Machine-learning estimates, not calculations

With surrogate HSE, we obtain for an O atom occupying a C lattice site paired with a F atom occupying a Si lattice site in 3C-SiC (remark: shallow levels aren't counted) a transition level ε(3+/2+) measured from the VBM of 0.39 eV.
Calculations on Mo on Ga's site next to a vacancy of O in β-Ga2O3 (C2/m) with ML-predicted HSE (remark: shallow levels aren't counted) yield a transition level ε(+/0) measured from the VBM of 3.04 eV.
Calculations on Ba on Al's site next to a vacancy of Al in alpha-Al2O3 (R-3c) with ML-HSE yield a binding energy Eb (Fermi energy at the conduction band edge, > 0 is attractive) of -0.3 eV.
Calculations on a Se atom occupying an O lattice site paired with a Fe atom occupying a Si lattice site in quartz (SiO2) (P3221) with surrogate HSE yield a binding energy Eb (neutral defects, > 0 is attractive) of 1.89 eV.
With surrogate HSE, we obtain for interstitial Li next to interstitial Mn in HfZrO4 (Pc) (an ordered alloy) (remark: shallow levels aren't counted) a transition level ε(4+/3+) measured from the VBM of 2.06 eV.
Calculations on C on O's site next to W on Hf's site in monoclinic HfO2 (P21/c) with ML-estimated HSE yield a binding energy Eb (neutral defects, > 0 is attractive) of 3.41 eV.
Calculations on a Mg atom occupying a Hf lattice site paired with a Be atom occupying a Si lattice site in zircon-type HfSiO4 with ML-predicted HSE (remark: shallow levels aren't counted) yield a transition level ε(+/0) measured from the VBM of 0.43 eV.
With surrogate HSE, we obtain for Mn hopping between interstitial positions in gallium arsenide (GaAs) (+3 charge state) a migration barrier of 0.94 eV.